A fitted model's guesses for known or invented materials.

crystal & space group & system & functional & result \\
\hline
tetragonal BaGePtSn$_2$ & I4mm & - & ML-DFT (r2SCAN) & reflectivity (633 nm) 52.5 % \\
monoclinic AlIn$_3$S$_7$Sc$_2$ & Pm & - & ML-DD-r2SCANH with spin-orbit coupling & E$_g$^dir − E$_g$ (DD-r2SCANH) 0.249 eV \\
(110) orthorhombic CuInS$_4$Zn$_2$ surface & Pmn2$_1$ & - & ML-r2SCAN+rVV10 & mean of the two principal surface stresses (tension positive) -0.15 N/m \\
monoclinic Gd$_{12}$O$_{28}$SbTa$_3$ & C2/m & - & ML-DFT (r2SCAN) & refractive index (RI) 2.07 \\
hexagonal B$_2$CePt$_8$Sr & P6/mmm & - & ML-DFT (r2SCAN) & ρλ product along the best axis 13.4 ×10⁻¹⁶ Ω m² \\
orthorhombic CeNiRbS$_3$ & Cmcm & - & ML-r2SCAN+rVV10 & estimated E$_g$^dir 0.37 eV \\
triclinic AgB$_2$H$_2$N$_3$ & P$\bar{1}$ & - & ML-r2SCAN+rVV10 & energy spacing of the two uppermost valence bands 0.415 eV \\
rhombohedral Br$_2$Mg & R$\bar{3}$m & T = 300 K & ML-r2SCAN+rVV10 & lattice thermal conductivity including grain-boundary scattering (100 nm grains) 3.35 W m⁻¹ K⁻¹ \\